Surrogate-model predictions

R-3m Ba$_2$NF(10-14) on P-4m2 AlGaAs$_2$(001) [zincblende (100)] | ML-estimated r2SCAN+rVV10 | W$_{sep}$: 1.38 J m-2